Machine-learning estimates, not calculations

Mobile interstitial Ru with charge +1 in GaP (zinc-blende) was studied in surrogate HSE06, where its hopping barrier for long-range diffusion equals 0.94 eV.
Within ML-estimated HSE06, scandium on the gallium site next to silicon at an arsenic site in zinc-blende GaAs (remark: shallow levels aren't counted) is found to have a ε(0/-1) − E_V of 0.15 eV.
A nearest-neighbor pair of an extra, interstitial copper atom and a chromium interstitial in anatase TiO2 was studied in estimated HSE06 (remark: shallow levels aren't counted), where its E_C − ε(+6/+5) equals 2.41 eV.
The -4 state of substitutional Mg on the Ge sublattice diffusing with a Ge vacancy in germanium was studied in ML-estimated r2SCAN, where its hopping barrier for long-range diffusion equals 1.38 eV.
Within ML-estimated HSE06, a missing O atom beside a P atom occupying a Zr site in monoclinic ZrO2 (remark: shallow levels aren't counted) is found to have a thermodynamic +3/+1 level above the valence band of 3.59 eV.
Within ML-predicted HSE06, the Be_i defect and a single O atom replacing S side by side in 2H-WS2 [P63/mmc] is found to have a binding energy of the pair in charge state 0 of 0.27 eV.
Within ML-estimated HSE06, Te substituting for N paired with a Li atom at an interstitial site in β-Si3N4 is found to have a binding energy in the neutral charge state of 2.61 eV.
A F_O substitution next to interstitial copper in polar orthorhombic HfO2 [Pca21] was studied in ML-HSE06, where its complex binding energy, F_O(+1) + Cu_i(+2) → F_O–Cu_i(+3) equals -0.3 eV.